Formula  Space group  Theory  Universal anisotropy
BaRb2ZrF8  P2/m  ML-r²SCAN  1.62
LiMgBiO4  Imma  ML-r²SCAN  0.85
Sr3B2O6  Pnnm, #58  ML-r²SCAN  0.85
C26H28CoTc4O12  P-1  ML-r2SCAN+rVV10  2.59
ZnAgHgY  F-43m, #216  ML-r²SCAN  2.06
Zr4PtY5  P4/mmm, #123  ML-r²SCAN  0.48
Rh3Cu9Ga4Ca16  P6/mmm, #191  ML-r²SCAN  0.139
Ga2S3  Imm2, #44  ML-r2SCAN+rVV10  1.60
ScPdAu  Cmcm  ML-r²SCAN  1.50
Mg8GeBi6  R-3, #148  ML-r2SCAN+rVV10  1.19
YSbCr  Imma  ML-r²SCAN  0.51
Nb3Y2Si4  P4_12_12, #92  ML-r²SCAN  0.057
Ga2Pd3Sc3B  P-62m, #189  ML-r²SCAN  0.31
MgAl2SiO6  R3  ML-r²SCAN  0.198
SrZn2Ga9  P6/mmm  ML-r²SCAN  5.0
Ba4In2Te2O5  P4/mbm  ML-r2SCAN+rVV10  0.44
Ba3Se2Si4  P-62c, #190  ML-r²SCAN  0.142
W3SiCr4  P4/mmm  ML-r²SCAN  0.132
Ga4Pt4Sr3  I-43m, #217  ML-r²SCAN  0.067
Mg2TeO  P-4m2  ML-r2SCAN+rVV10  1.77
Au3IrAg6Cu3Ba8  P-6m2, #187  ML-r2SCAN+rVV10  0.235
YAs3P  I4mm, #107  ML-r²SCAN  1.09
NIrAl3  I4mm, #107  ML-r²SCAN  0.33
VMg3Pd  Pm-3m, #221  ML-r²SCAN  1.47
DyLiTe2  P-421m  ML-r2SCAN+rVV10  0.50
CaFe2O4-type Sc2SrO4  -  ML-r²SCAN  0.077
Dy3Os4Zn5Al7  P63/mmc  ML-r²SCAN  0.090
Pt3Ir8TaLa2  C2/m, #12  ML-r²SCAN  0.33
Y4ZnMg5  P63/m  ML-r²SCAN  2.35
CuPd2La3  P4/mmm, #123  ML-r²SCAN  0.179
Zn2Cu3Pd  P2/m, #10  ML-r²SCAN  2.52
AgIn6NbMg4Ca  P4/m, #83  ML-r²SCAN  0.44